HgS in P63mc / ML-DFT-HSE06 / refractive index: 2.79
NaTeO2(NO3)3 in C2/c / ML-DFT-HSE06 / refractive index: 1.630
YInGa2O6 in P1 / ML-DFT-r2SCAN / refractive index: 2.02
CaZrTa2O8 in C2/c / ML-HSE06, of the electrons alone, at long wavelengths / refractive index: 2.01
Zn(SCN)2 in C2/m / ML-r2SCAN+rVV10 and HSE06 / refractive index: 1.90
perovskite GdGaO3 / ML-DFT-r2SCAN / refractive index: 2.09
CdBe3Se4 in I-42m / ML-r2SCAN and r2SCAN+rVV10 / refractive index: 2.42
FeO2 in R-3m / ML-r2SCAN+U, of the electrons alone, at long wavelengths / refractive index: 2.93
CaI2 in Cmcm / ML-r2SCAN and r2SCAN+rVV10 / refractive index: 1.90
Rb4PbF6 in Pmmn / ML-DFT-HSE06 / refractive index: 1.483
SrLuSi4N7 in P63mc / ML-r2SCAN and HSE06 / refractive index: 2.14
Mn(CO3)2 in Pa-3 / ML-r2SCAN+U and HSE06 / refractive index: 1.626
ZnCd7Te4S4 in P-1 / ML-HSEsol, of the electrons alone, at long wavelengths / refractive index: 2.53
KV(PO4)2 in C2/m / ML-DFT-HSE06 / refractive index: 1.81
YSb3Te6 in P21/m / ML-DFT-HSE06 / refractive index: 4.07
CsRbNi(CN)4 in C2/c / ML-DFT-HSE06 / refractive index: 1.537
Ba3Ge2O7 in I4/mmm / ML-DFT-HSE06 / refractive index: 2.02
Na9Li6Ti5Al5O25 in Pna21 / ML-DFT-r2SCAN / refractive index: 1.72
Gd2Si2O7 in Fd-3m / ML-r2SCAN and HSE06 / refractive index: 1.95
Al7Sn9O24 in P1 / ML-DFT-HSE06 / refractive index: 1.99
BaCuPa2O7 in P21/c / ML-r2SCAN and HSE06 / refractive index: 2.06
CsBaH3 in Pm-3m / ML-DFT-HSE06 / refractive index: 1.80
ilmenite-type KSbO3 / ML-DFT-r2SCAN / refractive index: 1.74
Ge2SeO in Pmc21 / ML-DFT-HSE06 / refractive index: 2.85
Y2GeO5 in C2/c / ML-DFT-r2SCAN / refractive index: 1.85
MnMo3Se2S6 in P-6m2 / ML-DFT-HSE06 / refractive index: 3.63
IO in Cmc21 / ML-r2SCAN and r2SCAN+rVV10 / refractive index: 2.41
Rb2KMoF6 in Fm-3m / ML-r2SCAN+U and HSE06 / refractive index: 1.431
ZrNCl in R-3m / ML-r2SCAN and r2SCAN+rVV10 / refractive index: 2.27
SrNi3O4 in Ama2 / ML-PBEsol+U / refractive index: 2.68
Ba3Fe2O6 in I4/mmm / ML-r2SCAN+U and HSE06 / refractive index: 2.11
CaCuSrF6 in P-31c / ML-r2SCAN and HSE06 / refractive index: 1.433